At the ML-HSE06 + SOC level, InSb/In0.375Ga0.625As on GaP(001) (remark: this method failed a lab check) shows a conduction band lineup (In₀.₃₇₅Ga₀.₆₂₅As measured from InSb) of 0.37 eV.